Learned estimates of DFT results for materials that may not exist:

Calculations on a-Ti0.7Ga0.3O1.85 on a Ge7Sn substrate with ML-r2SCAN with hybrid band edges (remark: a learned potential made the glass; this method failed a lab check) yield an electron tunneling barrier of 1.7 eV.
With ML-DFT (r2SCAN), we obtain for the (11-1) surface of AuSn2As3 (space group Cc) a surface energy of 0.5 J m⁻².
Calculations on CoAs/InGaP2(001) with ML-DFT (r2SCAN) yield a γ_int of 1.0 J m⁻².
Calculations on tetragonal ordered Ag2Se0.5S0.5 (space group P4/mmm) with ML-DFT (r2SCAN) yield a ΔEf of -0.1 eV/atom.
Calculations on the (001) face of tetragonal lead hafnate (space group P4mm) (from the bulk band edges) with ML-hybrid DFT (HSE06) yield an ionization potential of 5.3 eV.
Calculations on trigonal FeCo2Ir2Rh4 intermetallic (space group P-3m1) with ML-DFT (r2SCAN) yield a bare plasma frequency ωpl of 4.9 eV.
With an ML model of a dielectric-dependent hybrid + SOC, we obtain for the β-Al0.5In0.25Ga1.25O3/β-AlGa0.5In0.5O3 interface grown on β-Al0.75Ga1.25O3(001) (remark: this method failed a lab check) a valence band lineup (first layer measured from the second layer) of 0.0 eV.
Calculations on amorphous As63Mg37 oxynitride with 40% N with an ML model of a learned potential yield a mass density of 3.8 g/cm3.